Machine-learning estimates, not calculations

crystal & functional & remark & work of separation W$_{sep}$ [J m⁻²] \\
\hline
tetragonal Pd₄S(110)/rhombohedral RbLaS₂(0001) interface & ML-r²SCAN+rVV10 & this method failed a lab check: work of separation & 0.47 \\
LaOF(001) (P4/nmm) with a Sc$_{3}$InN(100) (Pm$\bar{3}$m) overlayer & ML-r²SCAN+rVV10 & this method failed a lab check: work of separation & 1.34 \\
Bi$_{2}$O$_{2}$S(021) (Pnnm) with a SrZn$_{2}$P$_{2}$(0001) (P$\bar{3}$m1) overlayer & ML-r²SCAN+rVV10 & - & 0.72 \\
Pca21 PtGeSe(010) on Fm-3m CsF(100) & ML-r²SCAN+rVV10 & - & 0.29 \\
K$_{3}$As(0001) (P6$_{3}$/mmc) with a Pt(111) (Fm$\bar{3}$m) overlayer & ML-r²SCAN+rVV10 & this method failed a lab check: work of separation & 1.12 \\
Ge(100) (Fd$\bar{3}$m) with a NdGa$_{2}$(10$\bar{1}$1) (P6/mmm) overlayer & ML-r²SCAN+rVV10 & this method failed a lab check: work of separation & 1.98 \\
CsICl$_{2}$(11$\bar{2}$0) (R$\bar{3}$m) with a TlF(001) (Pbcm) overlayer & ML-r²SCAN+rVV10 & - & 0.26 \\
P63/mmc WB2(0001) on P63/mmc LiO(0001) & ML-r²SCAN+rVV10 & this method failed a lab check: work of separation & 6.69 \\